Properties predicted by machine learning for materials that may not exist (not calculations):

## Pm-3m SrTiO3(100) on Pnma GeS(100)
ML-r²SCAN+rVV10 results
remark: this method failed a lab check
work of separation: 0.62 J/m²

## Mo(100)/hexagonal YSi2(10-10)
ML-r²SCAN+rVV10 results
remark: this method failed a lab check
work of separation: 4.61 J/m²

## In(101)/In4Sn3O12(001)
ML-r²SCAN+rVV10 results
remark: this method failed a lab check
work of separation: 1.31 J/m²

## Mo2C(010)/ScTaO4(010)
ML-r²SCAN+rVV10 results
remark: this method failed a lab check
work of separation: 2.27 J/m²